{"compound": "Mg6In5O15", "space_group": "P21", "method": "ML-r2SCAN+U shifted to the HSE06 gap", "birefringence Δn at 589 nm": 0.44}
{"compound": "barium calcium magnesium telluride BaCa2MgTe4", "space_group": "Cmcm, orthorhombic", "method": "ML-r2SCAN+rVV10 shifted to the HSE06 gap", "birefringence Δn at 589 nm": 0.030}
{"compound": "CaYIO6", "space_group": "P-31c, trigonal", "method": "ML-r2SCAN shifted to the HSE06 gap", "birefringence Δn at 589 nm": 0.080}
{"compound": "ytterbium indium fluoride YbInF6", "space_group": "C2/m, monoclinic", "method": "ML-r2SCAN shifted to the HSE06 gap", "birefringence Δn at 589 nm": 0.0146}
{"compound": "barium cadmium oxide BaCdO2", "space_group": "P3_121, trigonal", "method": "ML-r2SCAN shifted to the HSE06 gap", "birefringence Δn at 589 nm": 0.0212}
{"compound": "MnSiSe3", "space_group": "C2/m, monoclinic", "method": "ML-r2SCAN+rVV10 shifted to the HSE06 gap", "birefringence Δn at 589 nm": 0.27}
{"compound": "Ge17H14O6S", "space_group": "P-1, triclinic", "method": "ML-r2SCAN+rVV10 shifted to the HSE06 gap", "birefringence Δn at 589 nm": 0.225}
{"compound": "nickel manganese fluoride NiMn2F6", "space_group": "P4_2/mnm, tetragonal", "method": "ML-r2SCAN+U shifted to the HSE06 gap", "birefringence Δn at 589 nm": 0.0191}
{"compound": "Sn2PbF6", "space_group": "P-1", "method": "ML-r2SCAN shifted to the HSE06 gap", "birefringence Δn at 589 nm": 0.082}
{"compound": "lithium titanium oxide Li4TiO4", "space_group": "P-1, triclinic", "method": "ML-r2SCAN shifted to the HSE06 gap", "birefringence Δn at 589 nm": 0.031}
{"compound": "Ra2HfSe4", "space_group": "I4/mmm", "method": "ML-r2SCAN+rVV10 shifted to the HSE06 gap", "birefringence Δn at 589 nm": 0.136}
{"compound": "TeBi", "space_group": "P2_12_12_1, orthorhombic", "method": "ML-r2SCAN+rVV10 shifted to the HSE06 gap", "birefringence Δn at 589 nm": 1.08}
{"compound": "Tl3GeTe3", "space_group": "R-3, rhombohedral", "method": "ML-r2SCAN+rVV10 shifted to the HSE06 gap", "birefringence Δn at 589 nm": 0.55}
{"compound": "rubidium telluride Rb2Te2", "space_group": "P-62m, hexagonal", "method": "an ML model of an independent-particle absorption spectrum (r2SCAN+rVV10, shifted to HSE06's gap)", "birefringence Δn at 589 nm": 0.92}
{"compound": "lithium barium lead bromide Li2BaPbBr6", "space_group": "R-3, rhombohedral", "method": "ML-r2SCAN+rVV10 shifted to the HSE06 gap", "birefringence Δn at 589 nm": 0.050}
{"compound": "BaMgOS", "space_group": "Pca2_1, orthorhombic", "method": "ML-r2SCAN shifted to the HSE06 gap", "birefringence Δn at 589 nm": 0.037}
{"compound": "Na3Mg3BiSeO10", "space_group": "C2, monoclinic", "method": "an ML model of an independent-particle absorption spectrum (r2SCAN, shifted to HSE06's gap)", "birefringence Δn at 589 nm": 0.088}
{"compound": "RbPtIO6", "space_group": "P312, trigonal", "method": "ML-r2SCAN shifted to the HSE06 gap", "birefringence Δn at 589 nm": 0.29}
{"compound": "Cs2LiCu3F12", "space_group": "R-3m", "method": "ML-r2SCAN shifted to the HSE06 gap", "birefringence Δn at 589 nm": 0.176}
{"compound": "rubidium indium uranium fluoride Rb2InUF6", "space_group": "C2/m, monoclinic", "method": "ML-r2SCAN+U shifted to the HSE06 gap", "birefringence Δn at 589 nm": 0.043}
{"compound": "lithium silver palladium fluoride LiAg2Pd3F16", "space_group": "I-4c2, tetragonal", "method": "ML-r2SCAN shifted to the HSE06 gap", "birefringence Δn at 589 nm": 0.61}
{"compound": "rubidium lithium tin oxide Rb2Li14Sn3O14", "space_group": "Immm, orthorhombic", "method": "ML-r2SCAN shifted to the HSE06 gap", "birefringence Δn at 589 nm": 0.0201}
{"compound": "C4H4BrKN2O3", "space_group": "P2_1/c, monoclinic", "method": "ML-r2SCAN+rVV10 shifted to the HSE06 gap", "birefringence Δn at 589 nm": 0.228}
{"compound": "silver tungsten oxide Ag2WO4", "space_group": "Cm, monoclinic", "method": "ML-r2SCAN shifted to the HSE06 gap", "birefringence Δn at 589 nm": 0.088}